the interface of Ga₀.₅₆₂₅In₀.₄₃₇₅P with GaSb₀.₅₆₂₅As₀.₄₃₇₅, (001) orientation, at the in-plane lattice constant of GaSb was studied in ML-HSE06 + SOC (remark: this method failed a lab check), where its valence band step from the second layer to the first layer equals -0.49 eV.
Within ML-HSE06 + SOC, the interface of InP₀.₅As₀.₅ with AlSb, (001) orientation, at the in-plane lattice constant of InP (remark: this method failed a lab check) is found to have a valence band step from the second layer to the first layer of -0.60 eV.